ML estimates for possibly hypothetical materials (not simulated directly).

Re₄Fe₉Ga₁₂V₃₂ (R32)
functional: ML-r2SCAN
spin polarization of the current: -8 %

PtNi₅Se₈ (F4̄3m)
functional: ML-r2SCAN
spin polarization of the current: 29 %

MnVOSb (I4̄m2)
functional: ML-r2SCAN
spin polarization of the current: -8 %

Ga₂Co₅Hf (Immm)
functional: ML-r2SCAN
spin polarization of the current: 61 %

In₂Ni₉Co (P4/mmm)
functional: ML-r2SCAN
spin polarization of the current: 52 %

Mn2FeAs (Pmmm)
functional: ML-r2SCAN
spin polarization of the current: 22 %

Y6Ni12Bi6As3RhAu2 (Pna21)
functional: ML-r2SCAN
spin polarization of the current: 12 %

Co₈Fe₂Ga₄Al₄Y (Cm)
functional: ML-r2SCAN
spin polarization of the current: 53 %

Mn₇NbO₁₂ (Cm)
functional: ML-r2SCAN+U
spin polarization of the current: 100 %

AlIr₆Fe₅ (Immm)
functional: ML-r2SCAN
spin polarization of the current: 43 %

Ag3PaNp2Se6 (C2/m)
functional: ML-r2SCAN+rVV10
spin polarization of the current: 100 %

PtCu (Cmcm)
functional: ML-r2SCAN
spin polarization of the current: 17 %